Estimates, from a fitted model

# ML-estimated dielectric constant ε_∞
CdZn2S4, 5.8
Bi$_{0.05}$Sb$_{0.95}$SO$_{0.89}$, 7.5
LuFO, 3.15
Bi$_{2}$Se$_{2.7}$S$_{0.3}$, 20.5
orthorhombic Ho$_{4}$AsGaSe$_{9}$ (Aea2, no. 41), 7.9
tetragonal PbSi$_{0.63}$Ti$_{0.37}$O$_{3}$ (P4mm, no. 99), 4.50
YEuO3, 4.04
Pb1.83Ca0.25Nb1.75S6.39, 10.0
PbO$_{0.2}$S$_{0.8}$, 14.9
Na$_{5}$CoAgO$_{4}$, 3.24
AlS, 5.9
Sr$_{3}$As$_{3}$Fe, 10.4
Pb3MgTa2S9 (Pm-3m), 9.9
H3KZn, 3.04
tetragonal CdHF (P4/nmm, no. 129), 3.54
Sn2Sb2Te4Se, 37.3